{"formula": "trigonal CsTl3(PoO3)2", "sg": "P-3", "xc": "ML-r2SCAN + SOC", "valence spin splitting [meV]": 0.00}
{"formula": "orthorhombic Ca2(OH)3F", "sg": "Pnma", "xc": "ML-r2SCAN + SOC", "valence spin splitting [meV]": 0.00}
{"formula": "rhombohedral Cs3NaEr2Br6Cl6", "sg": "R-3", "xc": "ML-r2SCAN + SOC", "valence spin splitting [meV]": 0.00}
{"formula": "monoclinic Cd2Pb3O8", "sg": "C2/m", "xc": "ML-r2SCAN + SOC", "valence spin splitting [meV]": 0.00}
{"formula": "monoclinic Ag2MgSnTeS3", "sg": "Cm", "xc": "ML-r2SCAN + SOC", "valence spin splitting [meV]": 8.91}
{"formula": "triclinic C22H24Ta2O8", "sg": "P-1", "xc": "ML-r2SCAN + SOC", "valence spin splitting [meV]": 0.00}
{"formula": "CsEuSiS4", "sg": "P212121", "xc": "ML-r2SCAN + SOC", "valence spin splitting [meV]": 2.31}
{"formula": "tetragonal zirconium fluoride", "sg": "I41/amd", "xc": "ML-r2SCAN + SOC", "valence spin splitting [meV]": 0.00}
{"formula": "AlAg7H12C10N", "sg": "P1", "xc": "ML-r2SCAN + SOC", "valence spin splitting [meV]": 3.18}
{"formula": "orthorhombic KPbPaSe4", "sg": "Imma", "xc": "ML-r2SCAN + SOC", "valence spin splitting [meV]": 0.00}
{"formula": "monoclinic K3IrBr6", "sg": "P21/c", "xc": "ML-r2SCAN + SOC", "valence spin splitting [meV]": 0.00}
{"formula": "monoclinic C10H10CaCl2Se2", "sg": "P21/c", "xc": "ML-r2SCAN + SOC", "valence spin splitting [meV]": 0.00}
{"formula": "monoclinic Na2LiAl2As7H2O23", "sg": "P21/c", "xc": "ML-r2SCAN + SOC", "valence spin splitting [meV]": 0.00}
{"formula": "Na2Mg2V3O9N", "sg": "P213", "xc": "ML-r2SCAN + SOC", "valence spin splitting [meV]": 0.06}
{"formula": "beta-NaFeO2-type magnesium tin nitride", "xc": "ML-r2SCAN + SOC", "valence spin splitting [meV]": 0.00}
{"formula": "triclinic Bi6Te2PbSe3O14", "sg": "P-1", "xc": "ML-r2SCAN + SOC", "valence spin splitting [meV]": 0.00}
{"formula": "AgCoS2", "sg": "R-3m", "xc": "ML-r2SCAN + SOC", "valence spin splitting [meV]": 0.00}
{"formula": "C10H14N8O2", "sg": "P-1", "xc": "ML-r2SCAN + SOC", "valence spin splitting [meV]": 0.00}
{"formula": "Rb3Ge2PaSe6", "sg": "C2/m", "xc": "ML-r2SCAN + SOC", "valence spin splitting [meV]": 0.00}
{"formula": "monoclinic BaLaCuSe3", "sg": "P21/m", "xc": "ML-r2SCAN + SOC", "valence spin splitting [meV]": 0.00}
{"formula": "hexagonal Mg3ReH7", "sg": "P63/mmc", "xc": "ML-r2SCAN + SOC", "valence spin splitting [meV]": 0.00}
{"formula": "orthorhombic Na2MgRhF7", "sg": "Imma", "xc": "ML-r2SCAN + SOC", "valence spin splitting [meV]": 0.00}
{"formula": "orthorhombic RbCo2NO8", "sg": "Pnma", "xc": "ML-r2SCAN + SOC", "valence spin splitting [meV]": 0.00}
{"formula": "monoclinic (N2H6)(HSO3F)2", "sg": "C2/c", "xc": "ML-r2SCAN + SOC", "valence spin splitting [meV]": 0.00}
{"formula": "BaAg2Te2Se6S", "sg": "P-1", "xc": "ML-r2SCAN + SOC", "valence spin splitting [meV]": 0.00}
{"formula": "monoclinic Cs8Cd3HgGe4O16", "sg": "C2/c", "xc": "ML-r2SCAN + SOC", "valence spin splitting [meV]": 0.00}
{"formula": "HfZnAsN", "sg": "Pmmn", "xc": "ML-r2SCAN + SOC", "valence spin splitting [meV]": 0.00}
{"formula": "orthorhombic Cs(PH3)OH", "sg": "Fmmm", "xc": "ML-r2SCAN + SOC", "valence spin splitting [meV]": 0.00}
{"formula": "monoclinic Rb2SiSe2S", "sg": "C2/m", "xc": "ML-r2SCAN + SOC", "valence spin splitting [meV]": 0.00}
{"formula": "B10H16Al2S4", "sg": "P-1", "xc": "ML-r2SCAN + SOC", "valence spin splitting [meV]": 0.00}
{"formula": "triclinic Rb2CdBr5", "sg": "P-1", "xc": "ML-r2SCAN + SOC", "valence spin splitting [meV]": 0.00}
{"formula": "orthorhombic potassium tetrathioantimonate", "xc": "ML-r2SCAN + SOC", "valence spin splitting [meV]": 0.02}